Machine-learning estimates, not calculations

We ran surrogate r²SCAN+rVV10 on Pnma Sn2S3(001) on I-42d CuPN2(100) and found that its ideal work of separation is 1 J/m^2.
We ran surrogate r²SCAN+rVV10 on cubic Cs$_2$PbCl$_6$(110) on a monoclinic ZrS$_3$(001) substrate and found that its ideal work of separation is 0.2 J/m^2.